Surrogate-model predictions

Calculations on cubic HfC(100)/cubic LaP(100) with surrogate r2SCAN+rVV10 (remark: this method failed a lab check: work of separation) yield an ideal work of separation of 0.96 J/m^2.

With surrogate r2SCAN+rVV10, we obtain for Cmcm CaSO4(100) on P42/nmc ZrO2(101) an ideal work of separation of 1.06 J/m^2.

Calculations on Fm-3m InTe(110) on Pm-3n Nb3Sn(110) with surrogate r2SCAN+rVV10 yield an ideal work of separation of 2.74 J/m^2.

Calculations on hexagonal Tm(0001)/B3 AlSb(100) with surrogate r2SCAN+rVV10 (remark: this method failed a lab check: work of separation) yield an ideal work of separation of 2.28 J/m^2.

Calculations on cubic BaSnO$_3$(100)/tetragonal Cu$_2$HgSiTe$_4$(001) with surrogate r2SCAN+rVV10 yield an ideal work of separation of 1.03 J/m^2.

With surrogate r2SCAN+rVV10, we obtain for α-Ti$_3$AlC$_2$(0001)/cubic ZrRh$_3$(100) an ideal work of separation of 5.65 J/m^2.

Calculations on hexagonal Re(10-10)/β-BiF$_3$(100) with surrogate r2SCAN+rVV10 (remark: this method failed a lab check: work of separation) yield an ideal work of separation of 1.48 J/m^2.

With surrogate r2SCAN+rVV10, we obtain for I4/mmm SrGa4(101) on I4/mcm CoSn2(100) an ideal work of separation of 1.55 J/m^2.

Calculations on tetragonal CoPt(101)/triclinic Ca$_2$V$_2$O$_7$(001) with surrogate r2SCAN+rVV10 (remark: this method failed a lab check: work of separation) yield an ideal work of separation of 0.93 J/m^2.

With surrogate r2SCAN+rVV10, we obtain for P63/mmc Cr2AlC(0001) on I4/mmm In(001) an ideal work of separation of 2.98 J/m^2.

With surrogate r2SCAN+rVV10, we obtain for orthorhombic BaAu$_2$P$_4$(001)/hexagonal CaP(10-10) an ideal work of separation of 1.67 J/m^2.

Calculations on tetragonal Sn(110)/orthorhombic Sc$_2$S$_3$(001) with surrogate r2SCAN+rVV10 (remark: this method failed a lab check: work of separation) yield an ideal work of separation of 0.65 J/m^2.

With surrogate r2SCAN+rVV10, we obtain for tetragonal YSi$_2$(001)/tetragonal NbP(001) an ideal work of separation of 3.61 J/m^2.

With surrogate r2SCAN+rVV10, we obtain for I4/mcm Ir3Si(101) on P42/mnm MoO2(100) an ideal work of separation of 2.28 J/m^2.

Calculations on P63/mmc Mg(0001) on I-42d ZnGeAs2(100) with surrogate r2SCAN+rVV10 (remark: this method failed a lab check: work of separation) yield an ideal work of separation of 1.08 J/m^2.

Calculations on monoclinic NbSe$_3$(10-1)/tetragonal CuGaSe$_2$(101) with surrogate r2SCAN+rVV10 (remark: this method failed a lab check: work of separation) yield an ideal work of separation of 0.33 J/m^2.